Q: What does ML-r2SCAN give for Cu3AlO6 (space group P-1) (at 300 K)?
A: The isotopically pure lattice thermal conductivity is 20.3 W/(m K).

Q: What does ML-r2SCAN with hybrid band edges give for a-Si0.6La0.4O1.8/Ge (remark: a learned potential made the glass; this method failed a lab check)?
A: The electron barrier is 3.70 eV.

Q: What does ML-r2SCAN give for Sn12Ni9Sc16Ge3Sb4 (space group P2/m)?
A: The shear modulus is 55 GPa.

Q: What does ML-HSE06 give for a (100)-oriented Ti3Mg2O8 surface (space group P4332) (from the bulk band edges)?
A: The ionization energy is 8.21 eV.

Task: estimate the ML-r2SCAN result for a dilute Sn solute in In (space group P63/mmc).
Answer: heat of solution from its element 0.42 eV

Task: estimate the ML-HSEsol result for CaNa2Br4 (space group Cmmm).
Answer: electronic permittivity 2.76

Task: estimate the ML-HSE06 result for a (10-11)-oriented InAsO3 surface (space group R-3) (from the bulk band edges).
Answer: ionization energy 7.17 eV

Q: What does ML-r2SCAN+rVV10 give for a (11-1)-oriented Pb2CuGa3ZnNa2S9 surface (space group C2/c)?
A: The ionization energy is 4.86 eV.